{"formula": "V2H on CdZnTe2(110)", "xc": "ML-r²SCAN with HSE06 band edges", "remark": "this method failed a lab check", "electron barrier [eV]": 0.37}
{"formula": "aluminum phosphide (001)/PtSn2 interface", "xc": "ML-r²SCAN with HSE06 band edges", "remark": "this method failed a lab check", "electron barrier [eV]": 0.85}
{"formula": "cadmium selenide (10-10)/Mg3La interface", "xc": "ML-r²SCAN with HSE06 band edges", "remark": "this method failed a lab check", "electron barrier [eV]": -0.42}
{"formula": "6H-SiC(0001)/lanthanum monoselenide interface", "xc": "ML-r²SCAN with HSE06 band edges", "remark": "this method failed a lab check", "electron barrier [eV]": 0.72}
{"formula": "aluminum nitride (000-1)/YRh5 interface", "xc": "ML-r²SCAN with HSE06 band edges", "remark": "this method failed a lab check", "electron barrier [eV]": 2.20}
{"formula": "zinc oxide (10-10)/tin interface", "xc": "ML-r²SCAN with HSE06 band edges", "remark": "this method failed a lab check", "electron barrier [eV]": -0.10}
{"formula": "silicon(111)/Fe3Pt interface, with Sc segregation", "xc": "ML-r²SCAN with HSE06 band edges", "remark": "this method failed a lab check", "electron barrier [eV]": 0.43}
{"formula": "SiGe(100)/TaV2 interface", "xc": "ML-r²SCAN with HSE06 band edges", "remark": "this method failed a lab check", "electron barrier [eV]": 0.61}
{"formula": "CrP2 on 6H-SiC(0001)", "xc": "ML-r²SCAN with HSE06 band edges", "remark": "this method failed a lab check", "electron barrier [eV]": 0.58}
{"formula": "aluminum nitride (000-1)/Pd2Ga interface", "xc": "ML-r²SCAN with HSE06 band edges", "remark": "this method failed a lab check", "electron barrier [eV]": 3.65}
{"formula": "aluminum antimonide (110)/FeCo2Ga interface", "xc": "ML-r²SCAN with HSE06 band edges", "remark": "this method failed a lab check", "electron barrier [eV]": 0.86}
{"formula": "Ga2AsP(110)/ScAu interface", "xc": "ML-r²SCAN with HSE06 band edges", "remark": "this method failed a lab check", "electron barrier [eV]": 0.89}
{"formula": "H-terminated diamond(110)/TiGa3 interface", "xc": "ML-r²SCAN with HSE06 band edges", "remark": "this method failed a lab check", "electron barrier [eV]": 4.91}
{"formula": "3C-SiC(110)/HfGe interface", "xc": "ML-r²SCAN with HSE06 band edges", "remark": "this method failed a lab check", "electron barrier [eV]": 0.44}
{"formula": "boron arsenide (001)/Ni3Sn4 interface", "xc": "ML-r²SCAN with HSE06 band edges", "remark": "this method failed a lab check", "electron barrier [eV]": 1.40}
{"formula": "cadmium sulfide (0001)/scandium dihydride interface", "xc": "ML-r²SCAN with HSE06 band edges", "remark": "this method failed a lab check", "electron barrier [eV]": -0.19}